ML-r2SCAN+U shifted to the HSE06 gap predicts that YMnTlVF9 (#3) has a real part of the refractive index for E ∥ c at 589 nm of 1.55. ML-r2SCAN gives Mg2Cu3Ag3 (#10) a mean acoustic wave velocity of 2.24 km s⁻¹.